These calculated values have been blurred a little, so none is exact

The complex formed by a substitutional As impurity at the N site and a substitutional Fe impurity at the Ga site in wurtzite GaN in P6_3mc was studied in approximate HSE, where its binding energy of the complex (As_N[0] + Fe_Ga[0] -> (As_N–Fe_Ga)[0], positive = bound) equals -0.11 eV.

Sr on Hf's site next to W on Hf's site in monoclinic HfO2 in P21/c was studied in approximate HSE, where its (−2/−1) double acceptor level above the valence band equals 4.12 eV.

Within approximate HSE, the complex formed by a substitutional Sc impurity at the Hf site and a substitutional Ti impurity at the Hf site in ordered Hf0.5Zr0.5O2 in Pc (ordered alloy phase) is found to have a binding energy of the complex (Sc_Hf[−1] + Ti_Hf[−1] -> (Sc_Hf–Ti_Hf)[−2], positive = bound) of -0.03 eV.

The complex formed by a substitutional As atom and a substitutional As atom in diamond (C) was studied in approximate HSE, where its binding energy of the complex (As_C[+1] + As_C[+1] -> (As_C–As_C)[+2], positive = bound) equals -3.52 eV.

Within approximate HSE, F on O's site next to Ti on Hf's site in HfSiO4 in I41/amd is found to have a binding energy of the complex (neutral pair from neutral constituents, positive = bound) of 2.94 eV.

Within approximate r²SCAN, migration of the Na_Cd–Vac_Cd pair in zinc-blende CdTe in F-43m (triply negative) (remark: The guest and the vacancy have formal charges of one sign, so they may repel, and be kept together only by the definition; In r2SCAN a form with the empty site further from the guest, or the host further rearranged, lies up to 0.2 eV below the lowest compact form) is found to have an Em (3D) of 1.1 eV.

Within approximate HSE, the complex formed by a substitutional N atom and a substitutional Te atom in c-Si is found to have a binding energy of the complex (N_Si[0] + Te_Si[+1] -> (N_Si–Te_Si)[+1], positive = bound) of 2.4 eV.

Within approximate r²SCAN, Ta hopping between interstitial positions in rutile GeO2 in P4_2/mnm (net charge +5) (remark: r2SCAN's barrier changed by -0.85 eV from the smaller supercell to the larger, so it may not be converged in the cell's size; In r2SCAN a form with the displaced host atom further from the guest, or the host further rearranged, lies up to 0.8 eV below the lowest compact form) is found to have an Em (3D) of 2.35 eV.